Surrogate-model predictions

crystal, space group, system, theory, result
β-Ga2O3, C2/m, B on Ga's site next to S on O's site, estimated HSE06, neutral complex dissociation energy 0.69 eV
monoclinic HfO2, -, Fe on Hf's site next to Lu on Hf's site, estimated HSE06, complex binding energy with E_F at the host's own trapped hole's level 0.27 eV
3C-SiC, -, one H atom in an interstitial position and an interstitial Cr atom on neighbouring sites, ML-estimated HSE06, energy released by the reaction Cr_i(+1) + H_i(+1) → Cr_i–H_i(+2) 0.7 eV
monoclinic ZrO2, -, substitutional S on the O sublattice paired with interstitial F, ML-predicted HSE06, fixed-charge binding energy for S_O(+4) + F_i(-1) → S_O–F_i(+3) 2.21 eV
cubic diamond (C), -, one N atom in place of a host C atom with one Li atom in an interstitial position as its nearest neighbour, ML-predicted HSE06, fixed-charge binding energy for N_C(-1) + Li_i(+1) → N_C–Li_i(0) 3.65 eV
"Hf0.5Zr0.5O2 in hafnia's polar orthorhombic form, with Hf and Zr in alternate (001) planes", -, substitutional Zn on the Zr site and C on the O sublattice side by side, surrogate HSE06, binding energy (positive if they attract) (C_O(+4) + Zn_Zr(-2) → C_O–Zn_Zr(+2)) 3.46 eV
zinc-blende CdTe, -, tantalum replacing a cadmium atom paired with tantalum replacing a cadmium atom, estimated HSE06, binding energy (positive if they attract) (Fermi level at the conduction band's bottom) -0.17 eV
c-In2O3, -, Ga_In-V_In pair, surrogate HSE06, fixed-charge binding energy (q = +1) 0.46 eV
quartz-type GeO2, -, Si-on-Ge substitution as a nearest neighbour of substitutional Mo on the Ge site, ML-HSE06, association energy for Mo_Ge(+1) + Si_Ge(0) → Mo_Ge–Si_Ge(+1) 0.1 eV
beta-Si3N4, -, La_Si-Si_i pair, ML-predicted HSE06, neutral complex dissociation energy 3.65 eV
ZB GaAs, -, tantalum atom occupying a gallium site paired with substitutional zinc on the gallium sublattice, ML-HSE06, charge-neutral pair binding energy 1.29 eV
w-AlN, -, Br_N-Sn_Al complex, surrogate HSE06, binding energy of the 0 complex 1.59 eV